Machine-learning estimates, not calculations

- zircon, ZrSiO4, La_Zr-K_i complex: ML-estimated HSE06 (remark: shallow levels aren't counted) energy of the 0/-2 transition below the conduction band bottom 0.34 eV
- wurtzite BeO, Ga on O's site next to Sc on Be's site: ML-predicted HSE06 complex binding energy with E_F at the valence band's top -1.24 eV
- wurtzite GaN in P63mc, Ba on Ga's site next to interstitial C: ML-HSE06 (remark: shallow levels aren't counted) ε(+1/0) − E_V 1.85 eV
- rhombohedral LaAlO3, La vacancy beside Re on the Al site: ML-estimated HSE06 binding energy (positive if they attract) (Re_Al(+4) + v_La(-3) → Re_Al–v_La(+1)) 2.27 eV
- zinc-blende GaAs, Hf on Ga's site next to Hf on Ga's site: ML-HSE06 Fermi-level-dependent binding energy at the valence band's top -0.25 eV
- polar orthorhombic HfO2 in Pca21, nearest-neighbor pair of a Ni atom at an interstitial site and Al at a Hf site: estimated HSE06 reaction energy gain for Al_Hf(-1) + Ni_i(-2) → Al_Hf–Ni_i(-3) 0.26 eV
- 4H-SiC, nearest-neighbour pair of the Ge-on-Si substitution and Ge on the C sublattice: ML-predicted HSE06 binding energy (positive if they attract) (between neutral defects) -0.1 eV
- InGaZnO4 in P2/m, 1NN complex of Ba occupying one Ga site with substitutional W on the In site, an ordered alloy: ML-HSE06 binding energy (positive if they attract) (Ba_Ga(-1) + W_In(+1) → Ba_Ga–W_In(0)) 0.39 eV
- bixbyite In2O3, Ti replacing an In atom beside an O atom occupying an In site: ML-predicted HSE06 (remark: shallow levels aren't counted) transition level above valence band (+1/0) 1.91 eV
- zinc-blende AlAs, Si_As bound to a nearest-neighbour As vacancy carrying total charge +2: ML-r2SCAN long-range migration barrier 2.27 eV
- 2H-MoS2 in P63/mmc, single Mo vacancy as a nearest neighbour of Zn occupying one Mo site: ML-predicted HSE06 binding energy with pair and constituents neutral 1.66 eV
- 2H-WSe2 in P63/mmc, nearest-neighbour configuration of substitutional Al on the W site and the Sr-on-W substitution: surrogate HSE06 binding energy with pair and constituents neutral 1.56 eV
- anatase TiO2, Y-on-Ti substitution in the first coordination shell of C substituting for O: ML-estimated HSE06 (remark: shallow levels aren't counted) charge transition level (-2/-3) below the conduction band minimum 0.1 eV
- alpha-quartz SiO2, Li_i defect as a nearest neighbour of an extra Cu atom between lattice sites: ML-predicted HSE06 energy gain upon Cu_i(+1) + Li_i(+1) → Cu_i–Li_i(+2) -0.99 eV
- bixbyite Sc2O3, V_Sc vacancy paired with a Sc vacancy: surrogate HSE06 (remark: shallow levels aren't counted) ε(-4/-6) referenced to the valence band edge 2.72 eV
- monoclinic ZrO2 in P21/c, Ni interstitial and the Ga-on-Zr substitution on neighbouring sites: ML-HSE06 binding energy for Ga_Zr(-1) + Ni_i(+3) → Ga_Zr–Ni_i(+2) 1.56 eV
- diamond cubic Si in Fd-3m, interstitial Be next to interstitial Cl: surrogate HSE06 Fermi-level-dependent binding energy at mid-gap 1.2 eV
- Co in P63/mmc, N migration by the vacancy mechanism, hcp, on Co's site, paired with a vacancy of Co: surrogate r2SCAN rate-limiting migration barrier 0.88 eV
- zinc-blende InP, N_P-Ta_In complex: ML-estimated HSE06 charge-conserving binding energy for N_P(0) + Ta_In(0) → N_P–Ta_In(0) 0.34 eV
- α-Al2O3, Fe_Al substitution next to a Zr_Al substitution: surrogate HSE06 (remark: shallow levels aren't counted) depth of the +1/0 level below the CBM 4.68 eV
- wurtzite ZnO, Zr substituting for Zn and interstitial F side by side: ML-estimated HSE06 binding energy (positive if they attract) (Zr_Zn(+2) + F_i(-1) → Zr_Zn–F_i(+1)) 1.27 eV
- HfZrO4 in Pc, P on Hf's site next to Ta on Hf's site, an ordered alloy: ML-predicted HSE06 (remark: shallow levels aren't counted) transition level for -4/-6 relative to the VBM 5.48 eV
- zinc-blende ZnTe, V_Te-Fe_i complex: ML-predicted HSE06 (remark: shallow levels aren't counted) +1/0 ionization level above the VBM 1.04 eV
- cubic BAs in F-43m, La on B's site next to interstitial Na: ML-estimated HSE06 charge-conserving binding energy for La_B(0) + Na_i(+1) → La_B–Na_i(+1) 0.39 eV
- h-BN in P63/mmc, Ti_B-Fe_i pair: ML-HSE06 (remark: shallow levels aren't counted) energy of the 0/-1 transition below the conduction band bottom 1 eV
- β-Ga2O3, As_O-V_O pair carrying total charge -1: estimated r2SCAN migration barrier 3.7 eV
- diamond, nearest-neighbor pair of Ga at a C site and Cr substituting for C: ML-HSE06 (remark: shallow levels aren't counted) location of ε(+1/0) above the valence band edge 2.87 eV
- zinc-blende SiGe in F-43m, Mg_Ge substitutional defect paired with Se on the Si sublattice at nearest-neighbour distance, an ordered alloy: surrogate HSE06 binding energy in the neutral charge state 2.91 eV
- wurtzite AlN, interstitial Li immediately neighbouring the Fe_Al substitutional defect: estimated HSE06 (remark: shallow levels aren't counted) 0/-1 transition level relative to the CBM (downward) 0.08 eV
- MgO in Fm-3m, single F atom replacing O paired with In substituting for Mg at nearest-neighbour distance: surrogate HSE06 (remark: shallow levels aren't counted) energy of the +2/+1 transition above the valence band top 5.2 eV
- zinc-blende CdTe in F-43m, interstitial C paired with Cl substituting for Te at nearest-neighbour distance: estimated HSE06 fixed-charge binding energy (q = 0) 0.67 eV